Estimates for ideal, clean interfaces

- P63/mmc Ti2AlN(0001) on Pm-3m PrCd(110): estimated r2SCAN+rVV10 work of separation W_sep 2.8 J m-2
- Sc(0001)/zircon-type YVO4(110) interface: estimated r2SCAN+rVV10 (remark: this method failed a lab check: a work of adhesion's change between two substrates) work of separation W_sep 2.5 J m-2
- Ce(111)/TiSi-terminated Mn5Si3-type Ti5Si3(0001) interface: estimated r2SCAN+rVV10 (remark: this method has passed no lab check, and failed one on pairs that react) work of separation W_sep 2.7 J m-2
- Co2MnGa(110) covered by IrSi(010): estimated r2SCAN+rVV10 work of separation W_sep 4 J m-2
- WC(11-20) covered by RuAl(100): estimated r2SCAN+rVV10 work of separation W_sep 6 J m-2
- cubic ZrO2(111) covered by Er(0001): estimated r2SCAN+rVV10 (remark: this method failed a lab check: work of separation) work of separation W_sep 2.3 J m-2
- Im-3m Cr(110) on Fddd Sc2Te3(001): estimated r2SCAN+rVV10 (remark: this method failed a lab check: work of separation) work of separation W_sep 1.6 J m-2
- ZnAl2S4(110) covered by Ni2Si(001): estimated r2SCAN+rVV10 (remark: this method failed a lab check: work of separation) work of separation W_sep 1.4 J m-2
- BaSnF6(10-10) covered by LiCl(100): estimated r2SCAN+rVV10 work of separation W_sep 0.3 J m-2
- SrTiO3(100) covered by tetragonal GeO2(100): estimated r2SCAN+rVV10 work of separation W_sep 0.9 J m-2
- cubic GaN(110) covered by CaAg(010): estimated r2SCAN+rVV10 (remark: this method failed a lab check: work of separation) work of separation W_sep 2 J m-2
- Sr(111)/ZrO2(−111) (baddeleyite type) interface: estimated r2SCAN+rVV10 (remark: this method failed a lab check: a work of adhesion's change between two substrates) work of separation W_sep 1 J m-2
- P63/mmc Mg(10-11) on Cmcm V2B3(010): estimated r2SCAN+rVV10 work of separation W_sep 3.2 J m-2
- P6222 TaGe2(10-10) on Fm-3m ThN(100): estimated r2SCAN+rVV10 work of separation W_sep 2.4 J m-2
- Pm-3m YPt3(100) on P63/mmc MgMoN2(10-12): estimated r2SCAN+rVV10 (remark: this method failed a lab check: work of separation) work of separation W_sep 2.9 J m-2
- 1T'-MoTe2(001) covered by LaGa2(10-12): estimated r2SCAN+rVV10 work of separation W_sep 1.1 J m-2